Values estimated by a neural network for possibly hypothetical materials

| compound | method | remark | work of separation [J/m²] |
|---|---|---|---|
| R-3c Ga2O3(10-11) on P6222 CrSi2(10-10) | ML-r²SCAN+rVV10 | this method failed a lab check | 2.71 |
| Fm-3m NaCl(100) on Im-3m K(111), fit 3 | ML-r²SCAN+rVV10 | this method failed a lab check | 0.21 |
| Cu2GeS3(010) [Cc] on CaSb2O6(10-12) [P-31m] | ML-r²SCAN+rVV10 | this method failed a lab check | 1.00 |
| AlF3(0001) [R-3c] on RbAlF4(001) [P4/mbm] | ML-r²SCAN+rVV10 | this method failed a lab check | 0.15 |
| F-43m ZnSe(111)B on C2/c LiTa3O8(010) | ML-r²SCAN+rVV10 | this method failed a lab check | 0.83 |
| Al(111) [Fm-3m] on TeO2(100) [P41212] | ML-r²SCAN+rVV10 | this method failed a lab check | 2.17 |
| BaMoO3(100) [Pm-3m] on ZrO2(110) [P21/c] | ML-r²SCAN+rVV10 | this method failed a lab check | 1.93 |
| NaI(100) [Fm-3m] on BaHfN2(001) [P4/nmm] | ML-r²SCAN+rVV10 | this method failed a lab check | 0.44 |
| ZnWO4(010) [P2/c] on BAs(110) [F-43m] | ML-r²SCAN+rVV10 | this method failed a lab check | 0.73 |
| CdZnTe2(100) [P-4m2] [zincblende (110)] on Ba2OTe(001) [P4/nmm] | ML-r²SCAN+rVV10 | this method failed a lab check | 0.27 |
| P3221 SiO2(10-10) on Cmcm V2B3(111) | ML-r²SCAN+rVV10 | this method failed a lab check | 2.91 |
| Sc5Si3(10-10) [P63/mcm] on AlInAs2(100) [P-4m2] [zincblende (110)] | ML-r²SCAN+rVV10 | this method failed a lab check | 2.12 |